C12H10N2O4Se (P-1)
functional: ML-r2SCAN+rVV10
me*: 6 m_e